Approximate values from a learned model for materials that may not exist

* AlInAg2Se4 in I-4, #82: ML-DD-r2SCANH with spin-orbit coupling offset of the lowest direct gap above the band gap computed with DD-r²SCANH 0.001 eV
* Hf3O4 in Amm2, #38: ML-r2SCAN ρ_calc 11.6 g cm⁻³
* LaCa3Te2 in Pmc21, #26: ML-r2SCAN incompressibility K 36 GPa
* Sn3Pt4Mg2 in R32, #155: ML-r2SCAN interband ε_2 at 2 eV 17.3